Crystal, Space group, Functional, Incompressibility [GPa]
SrNb2O6, C2/m, ML-r2SCAN+U, 96